# Learned estimates of DFT results for real and hypothetical materials (not first-principles results)

ML-HSE06 + spin-orbit coupling run on junction between In0.1875Ga0.8125As0.1875Sb0.8125 and CdTe, (001) orientation, at the in-plane lattice constant of InSb (remark: this method failed a lab check) finished: E_v(In0.1875Ga0.8125As0.1875Sb0.8125) - E_v(CdTe) = 0.81 eV
ML-HSE06 + spin-orbit coupling run on junction between InxGa1−xSb (x = 0.0625) and In0.375Ga0.625As0.0625P0.9375, (001) orientation, at the in-plane lattice constant of AlAs0.25Sb0.75 (remark: this method failed a lab check) finished: E_v(In0.0625Ga0.9375Sb) - E_v(In0.375Ga0.625As0.0625P0.9375) = 0.70 eV
ML-HSE06 + spin-orbit coupling run on junction between Si1−xGex (x = 0.875) and Si1−xGex (x = 0.46875), (001) orientation, at the in-plane lattice constant of Si (remark: this method failed a lab check) finished: E_v(Si0.125Ge0.875) - E_v(Si0.53125Ge0.46875) = 0.43 eV
ML-HSE06 + spin-orbit coupling run on junction between InAs and AlAs1−xSbx (x = 0.9375), (001) orientation, at the in-plane lattice constant of GaSb (remark: this method failed a lab check) finished: E_v(InAs) - E_v(AlAs0.0625Sb0.9375) = -0.16 eV
ML-HSE06 + spin-orbit coupling run on junction between In0.0625Al0.6875Ga0.25N and InxAl1−xN (x = 0.125), (0001) orientation, at the in-plane lattice constant of GaN (remark: this method failed a lab check) finished: E_v(In0.0625Al0.6875Ga0.25N) - E_v(In0.125Al0.875N) = 0.04 eV
ML-HSE06 + spin-orbit coupling run on junction between In0.375Ga0.625As0.8125P0.1875 and Al0.5625Ga0.4375As0.375Sb0.625, (001) orientation, at the in-plane lattice constant of GaAs (remark: this method failed a lab check) finished: E_v(In0.375Ga0.625As0.8125P0.1875) - E_v(Al0.5625Ga0.4375As0.375Sb0.625) = -0.52 eV
ML-HSE06 + spin-orbit coupling run on junction between GaAs1−xSbx (x = 0.625) and AlAs1−xSbx (x = 0.75), (001) orientation, at the in-plane lattice constant of In0.1875Ga0.8125As (remark: this method failed a lab check) finished: E_v(GaAs0.375Sb0.625) - E_v(AlAs0.25Sb0.75) = 0.32 eV
ML-HSE06 + spin-orbit coupling run on GaAs0.3125P0.6875/In0.125Al0.125Ga0.75P on GaAs(001) (remark: this method failed a lab check) finished: E_v(GaAs0.3125P0.6875) - E_v(In0.125Al0.125Ga0.75P) = 0.22 eV
ML-HSE06 + spin-orbit coupling run on junction between Cd0.1875Mg0.8125S0.6875Te0.3125 and HgxMg1−xSe (x = 0.4375), (001) orientation, at the in-plane lattice constant of Cd0.375Mg0.625Se (remark: this method failed a lab check) finished: E_v(Cd0.1875Mg0.8125S0.6875Te0.3125) - E_v(Hg0.4375Mg0.5625Se) = 0.09 eV
ML-HSE06 + spin-orbit coupling run on junction between InxAl1−xAs (x = 0.125) and Ge, (110) orientation, at the in-plane lattice constant of Sn (remark: this method failed a lab check) finished: E_v(In0.125Al0.875As) - E_v(Ge) = -1.02 eV
ML-HSE06 + spin-orbit coupling run on junction between GaAs1−xSbx (x = 0.5) and Zn0.4375Cd0.3125Mg0.25S0.1875Se0.8125, (001) orientation, at the in-plane lattice constant of GaAs (remark: this method failed a lab check) finished: E_v(GaAs0.5Sb0.5) - E_v(Zn0.4375Cd0.3125Mg0.25S0.1875Se0.8125) = 1.72 eV
ML-HSE06 + spin-orbit coupling run on junction between In0.5625Ga0.4375As0.9375P0.0625 and Al0.625Ga0.375As0.3125Sb0.6875, (001) orientation, at the in-plane lattice constant of InAs (remark: this method failed a lab check) finished: E_v(In0.5625Ga0.4375As0.9375P0.0625) - E_v(Al0.625Ga0.375As0.3125Sb0.6875) = -0.11 eV
ML-HSE06 + spin-orbit coupling run on junction between InAs1−xPx (x = 0.625) and InAs1−xPx (x = 0.125), (110) orientation, at the in-plane lattice constant of GaSb (remark: this method failed a lab check) finished: E_v(InAs0.375P0.625) - E_v(InAs0.875P0.125) = -0.12 eV
ML-HSE06 + spin-orbit coupling run on Zn0.3125Cd0.6875Se/In0.6875Al0.3125P on InP(110) (remark: this method failed a lab check) finished: E_v(Zn0.3125Cd0.6875Se) - E_v(In0.6875Al0.3125P) = -0.29 eV
ML-HSE06 + spin-orbit coupling run on junction between In0.3125Ga0.6875As0.375Sb0.625 and In0.6875Al0.3125As0.75P0.25, (001) orientation, at the in-plane lattice constant of InAs (remark: this method failed a lab check) finished: E_v(In0.3125Ga0.6875As0.375Sb0.625) - E_v(In0.6875Al0.3125As0.75P0.25) = 0.56 eV
ML-HSE06 + spin-orbit coupling run on junction between InxAl1−xAs (x = 0.125) and GaSb, (001) orientation, at the in-plane lattice constant of InP (remark: this method failed a lab check) finished: E_v(In0.125Al0.875As) - E_v(GaSb) = -1.23 eV
ML-HSE06 + spin-orbit coupling run on junction between AlxGa1−xN (x = 0.375) and InxAl1−xN (x = 0.0625), (0001) orientation, at the in-plane lattice constant of ZnO (remark: this method failed a lab check) finished: E_v(Al0.375Ga0.625N) - E_v(In0.0625Al0.9375N) = 0.27 eV
ML-HSE06 + spin-orbit coupling run on junction between GaAs and In0.125Al0.875As0.125P0.875, (001) orientation, at the in-plane lattice constant of GaP (remark: this method failed a lab check) finished: E_v(GaAs) - E_v(In0.125Al0.875As0.125P0.875) = 1.05 eV
ML-HSE06 + spin-orbit coupling run on junction between In0.9375Al0.0625As0.9375Sb0.0625 and AlxGa1−xSb (x = 0.6875), (001) orientation, at the in-plane lattice constant of In0.5Al0.5As (remark: this method failed a lab check) finished: E_v(In0.9375Al0.0625As0.9375Sb0.0625) - E_v(Al0.6875Ga0.3125Sb) = -0.40 eV
ML-HSE06 + spin-orbit coupling run on junction between InxGa1−xAs (x = 0.5) and InxGa1−xAs (x = 0.75), (110) orientation, at the in-plane lattice constant of InP (remark: this method failed a lab check) finished: E_v(In0.5Ga0.5As) - E_v(In0.75Ga0.25As) = -0.10 eV
ML-HSE06 + spin-orbit coupling run on junction between In0.3125Ga0.6875As0.3125Sb0.6875 and In0.125Al0.5625Ga0.3125Sb, (001) orientation, at the in-plane lattice constant of GaSb (remark: this method failed a lab check) finished: E_v(In0.3125Ga0.6875As0.3125Sb0.6875) - E_v(In0.125Al0.5625Ga0.3125Sb) = 0.08 eV
ML-HSE06 + spin-orbit coupling run on junction between AlSb and InAs1−xSbx (x = 0.25), (001) orientation, at the in-plane lattice constant of In0.0625Ga0.9375Sb (remark: this method failed a lab check) finished: E_v(AlSb) - E_v(InAs0.75Sb0.25) = -0.08 eV
ML-HSE06 + spin-orbit coupling run on junction between In0.5625Al0.1875Ga0.25Sb and InSb, (001) orientation, at the in-plane lattice constant of Al0.6875Ga0.3125Sb (remark: this method failed a lab check) finished: E_v(In0.5625Al0.1875Ga0.25Sb) - E_v(InSb) = -0.22 eV
ML-HSE06 + spin-orbit coupling run on In0.4375Ga0.5625As/In0.3125Al0.5625Ga0.125Sb on In0.25Al0.75Sb(001) (remark: this method failed a lab check) finished: E_v(In0.4375Ga0.5625As) - E_v(In0.3125Al0.5625Ga0.125Sb) = -0.02 eV
ML-HSE06 + spin-orbit coupling run on junction between AlxGa1−xAs (x = 0.25) and AlxGa1−xAs (x = 0.875), (001) orientation, at the in-plane lattice constant of GaSb (remark: this method failed a lab check) finished: E_v(Al0.25Ga0.75As) - E_v(Al0.875Ga0.125As) = 0.33 eV
ML-HSE06 + spin-orbit coupling run on junction between In0.625Al0.375As0.8125P0.1875 and Zn0.3125Cd0.625Mg0.0625S, (001) orientation, at the in-plane lattice constant of In0.125Ga0.875As (remark: this method failed a lab check) finished: E_v(In0.625Al0.375As0.8125P0.1875) - E_v(Zn0.3125Cd0.625Mg0.0625S) = 1.40 eV
ML-HSE06 + spin-orbit coupling run on Al0.1875Ga0.8125As/GaAs on InP(001) (remark: this method failed a lab check) finished: E_v(Al0.1875Ga0.8125As) - E_v(GaAs) = -0.11 eV
ML-HSE06 + spin-orbit coupling run on junction between CdSe and Al0.0625Ga0.9375As0.125Sb0.875, (001) orientation, at the in-plane lattice constant of CdSe0.5Te0.5 (remark: this method failed a lab check) finished: E_v(CdSe) - E_v(Al0.0625Ga0.9375As0.125Sb0.875) = -1.32 eV
ML-HSE06 + spin-orbit coupling run on Zn0.5Cd0.5S/Si0.03125Ge0.96875 on ZnSe(110) (remark: this method failed a lab check) finished: E_v(Zn0.5Cd0.5S) - E_v(Si0.03125Ge0.96875) = -2.08 eV
ML-HSE06 + spin-orbit coupling run on junction between Hg0.4375Zn0.4375Cd0.125Te and MgSe1−xTex (x = 0.6875), (110) orientation, at the in-plane lattice constant of CdTe (remark: this method failed a lab check) finished: E_v(Hg0.4375Zn0.4375Cd0.125Te) - E_v(MgSe0.3125Te0.6875) = 0.97 eV
ML-HSE06 + spin-orbit coupling run on junction between CdTe and HgxMg1−xTe (x = 0.5625), (110) orientation, at the in-plane lattice constant of InP (remark: this method failed a lab check) finished: E_v(CdTe) - E_v(Hg0.5625Mg0.4375Te) = 0.00 eV
ML-HSE06 + spin-orbit coupling run on In0.5625Ga0.4375As/InAs0.5P0.5 on InP(001) (remark: this method failed a lab check) finished: E_v(In0.5625Ga0.4375As) - E_v(InAs0.5P0.5) = 0.14 eV